Machine-learning estimates, not calculations

{"formula": "bixbyite In2O3", "case": "Ca on In's site next to Ge on In's site", "xc": "surrogate HSE06", "energy lowering upon pairing, Ca_In(0) + Ge_In(+1) → Ca_In–Ge_In(+1) [eV]": 0.4}
{"formula": "hafnon, HfSiO4", "case": "Ga_Si substitutional defect with one Mg atom in place of a host Hf atom as its nearest neighbour", "xc": "ML-HSE06", "binding energy of the complex formed via Ga_Si(-1) + Mg_Hf(0) → Ga_Si–Mg_Hf(-1) [eV]": 0.63}
{"formula": "beta-Si3N4", "case": "substitutional Ta on the Si site and B at a site normally held by Si side by side", "xc": "ML-predicted HSE06", "binding energy of the pair in charge state -1 [eV]": 0.41}
{"formula": "B3 AlAs", "case": "Mn_Al-N_As pair", "xc": "ML-HSE06", "binding energy (attraction positive) for Mn_Al(0) + N_As(0) → Mn_Al–N_As(0) [eV]": 0.39}
{"formula": "monoclinic ZrO2", "case": "Cr at an interstitial site paired with the Sr_Zr substitutional defect at nearest-neighbour distance", "xc": "surrogate HSE06", "remark": "shallow levels aren't counted", "energy of the -2/-3 transition above the valence band top [eV]": 5.15}
{"formula": "zinc-blende SiGe", "sg": "F-43m", "case": "C_Ge-P_Si pair, an ordered alloy", "xc": "ML-predicted HSE06", "binding energy (positive if they attract) (C_Ge(0) + P_Si(+1) + 2 e⁻ → C_Ge–P_Si(-1)) [eV]": 0.25}
{"formula": "α-quartz SiO2", "case": "interstitial F atom with an interstitial C atom as its nearest neighbour", "xc": "surrogate HSE06", "remark": "shallow levels aren't counted", "ε(-1/-3) above the valence band maximum [eV]": 6.58}
{"formula": "wurtzite BeO", "case": "As on Be's site next to Fe on Be's site", "xc": "ML-HSE06", "Fermi-level-dependent binding energy at mid-gap [eV]": 0.23}
{"formula": "monoclinic HfO2", "case": "Ba on Hf's site next to interstitial O", "xc": "ML-estimated HSE06", "neutral binding energy [eV]": 1.6}
{"formula": "α-Al2O3", "case": "Sb atom at an interstitial site in charge state +3", "xc": "surrogate r2SCAN", "kinetic barrier to long-range diffusion [eV]": 3.18}
{"formula": "2H-WSe2", "case": "nearest-neighbor pair of a N atom at an interstitial site and a Sr atom occupying a W site", "xc": "ML-predicted HSE06", "neutral-state association energy [eV]": 1.88}
{"formula": "zinc-blende InP", "case": "oxygen replacing a phosphorus atom next to a copper interstitial", "xc": "surrogate HSE06", "energy gain upon O_P(0) + Cu_i(+1) + e⁻ → O_P–Cu_i(0) [eV]": 0.67}
{"formula": "InGaZnO4", "sg": "P2/m", "case": "Y at a site normally held by In paired with substitutional In on the O site at nearest-neighbour distance, an ordered alloy", "xc": "ML-HSE06", "charge-neutral pair binding energy [eV]": 0.28}
{"formula": "zinc-blende GaAs", "case": "Be replacing a Ga atom paired with Li in place of one Ga atom", "xc": "ML-predicted HSE06", "binding energy of the pair in charge state -1 [eV]": 0.08}
{"formula": "wurtzite ZnO", "case": "vacant O site next to a Zn interstitial", "xc": "ML-predicted HSE06", "remark": "shallow levels aren't counted", "+4/+2 level below the conduction band minimum [eV]": 2.11}
{"formula": "CuAu-I ordered InGaAs2", "case": "1NN complex of one Mg atom in place of a host In atom with Al on the Ga sublattice, an ordered alloy", "xc": "ML-HSE06", "pair binding energy for a Fermi level at the valence band's top [eV]": -0.05}